Learned estimates of DFT results for real and hypothetical materials (not first-principles results).

According to ML-r2SCAN+rVV10, Rh2P (110) [Fm-3m] on a Lu (0001) [P6_3/mmc] substrate has a contact potential of 1.35 eV.